Properties predicted by machine learning:

Q: What does ML-r2SCAN give for monoclinic FeAlB2O6 [C2] (remark: without LO-TO splitting)?
A: The highest optical phonon frequency at Γ is 1338 cm⁻¹.

Q: What does ML-r2SCAN+rVV10 give for triclinic ZnPaCsAs2P [P-1] (remark: without LO-TO splitting)?
A: The highest optical phonon frequency at Γ is 369 cm⁻¹.

Task: estimate the ML-r2SCAN result for tetragonal Si2PbC [P42/mnm] (remark: without LO-TO splitting).
Answer: highest optical phonon frequency at Γ 790 cm⁻¹

Q: What does ML-r2SCANh give for orthorhombic Hf2ZrZn3N6 [Cmc21] (remark: without LO-TO splitting)?
A: The highest optical phonon frequency at Γ is 742 cm⁻¹.

Q: What does ML-r2SCAN give for rhombohedral NbYMg2O6 [R3] (remark: without LO-TO splitting)?
A: The highest optical phonon frequency at Γ is 757 cm⁻¹.

Task: estimate the ML-r2SCAN+rVV10 result for orthorhombic AlGaP2Se8 [P222] (remark: without LO-TO splitting).
Answer: highest optical phonon frequency at Γ 475 cm⁻¹

Q: What does ML-r2SCAN+rVV10 give for Sr3IBr2Cl3 [C2/m] (remark: without LO-TO splitting)?
A: The highest optical phonon frequency at Γ is 205 cm⁻¹.

Task: estimate the ML-r2SCAN+rVV10 result for HgC4P2H4Cl2 [Imma] (remark: without LO-TO splitting).
Answer: highest optical phonon frequency at Γ 2949 cm⁻¹